| formula | theory | remark | work of separation W_sep without relaxation [J/m²] |
|---|---|---|---|
| crystalline ReTiN2/amorphous Al2O3 stack, with 2 interfacial O atoms per nm² | ML-r2SCAN | a learned potential made the glass | 2.8 |
| AlSr/amorphous Al2O3 stack | ML-r2SCAN | a learned potential made the glass | 1.9 |
| Cr3Ag on amorphous SiO2 | ML-r2SCAN | a learned potential made the glass | 0.5 |
| Fe3W on amorphous ZrO2 with 4.5 O/nm² between them | ML-r2SCAN | a learned potential made the glass | 3.0 |
| crystalline HfW/amorphous ZrO2 stack | ML-r2SCAN | a learned potential made the glass | 4.3 |
| Ru3Zr/amorphous HfO2 stack | ML-r2SCAN | a learned potential made the glass | 3.0 |
| Mn on amorphous ZrO2 | ML-r2SCAN | a learned potential made the glass | 3.0 |
| Nb3Mo on amorphous HfO2 with 4.5 O/nm² between them | ML-r2SCAN | a learned potential made the glass | 3.3 |